Machine-learning estimates, not calculations

ML-estimated HSE06 gives an extra, interstitial Ni atom beside P at a Si site in diamond cubic Si a E_B (neutral) of -0.07 eV. estimated HSE06 predicts that In on the Zr sublattice as a nearest neighbour of Ca occupying one Zr site in Hf0.5Zr0.5O2 in hafnia's polar orthorhombic form, with Hf and Zr in alternate (001) planes has a binding energy of the neutral pair of 0.66 eV. surrogate HSE06 predicts that K at an interstitial site as a nearest neighbour of a single Al atom replacing Zn in zincite (ZnO) has a binding energy for Al_Zn(+1) + K_i(+1) → Al_Zn–K_i(+2) of -0.52 eV. estimated HSE06 predicts that the nearest-neighbour configuration of the Zn-on-Ga substitution and a single W atom replacing Ga in hexagonal GaN has a binding energy with pair and constituents neutral of 3.16 eV. surrogate HSE06 gives the 1NN complex of a single Ta atom replacing Zr with Ba substituting for Zr in monoclinic ZrO2 a neutral complex dissociation energy of 3.25 eV. ML-HSE06 predicts that the nearest-neighbour pair of Cl on the O sublattice and As occupying one La site in rhombohedral perovskite LaAlO3 has a binding energy of the -3 complex of 1.57 eV. ML-HSE06 gives Sb replacing an Al atom next to an Y atom occupying an Al site in sapphire (Al2O3) a complex binding energy with E_F at the conduction band's bottom of 0.63 eV. estimated HSE06 gives the 1NN complex of substitutional Sc on the Al site with Se on the N sublattice in wurtzite AlN (P63mc) a binding energy (positive if they attract) (Sc_Al(0) + Se_N(0) + e⁻ → Sc_Al–Se_N(-1)) of 0.47 eV. ML-HSE06 predicts that Pd on Si's site next to interstitial Si in 4H-SiC has a binding energy of the 0 complex of 2.94 eV. ML-predicted HSE06 predicts that Se at a site normally held by N in the first coordination shell of a single H interstitial in h-BN (P63/mmc) has a pair binding energy at total charge +2 of -0.97 eV. ML-HSE06 predicts that a complex of substitutional F on the As sublattice and Te replacing an As atom in zinc-blende GaAs (F-43m) has a binding energy (positive if they attract) (Fermi level at the conduction band's bottom) of 1.11 eV. estimated HSE06 gives a single Zn atom replacing Mo as a nearest neighbour of one Ti atom in place of a host Mo atom in 2H-MoS2 (P63/mmc) a complex binding energy, Ti_Mo(-1) + Zn_Mo(0) → Ti_Mo–Zn_Mo(-1) of 0.61 eV.